Fe7Au [P4/mmm]; ML-r2SCAN meta-GGA; electron-phonon resistivity at 300 K: 10 μΩ-cm
K3In4Bi4 [Immm]; ML-r2SCAN meta-GGA; electron-phonon resistivity at 300 K: 90 μΩ-cm